A fitted model's guesses for real and hypothetical materials (not simulated directly):

VRh/CdSe(000-1) | ML-r²SCAN | interface energy E_int 0.53 J m⁻²
NiB/H-terminated diamond(110) | ML-r²SCAN | interface energy E_int 0.95 J m⁻²
NbSn2/InAlP2(001) | ML-r²SCAN | interface energy E_int 0.79 J m⁻²
Ti2Pd3/ZnO(000-1) | ML-r²SCAN | interface energy E_int -1.91 J m⁻²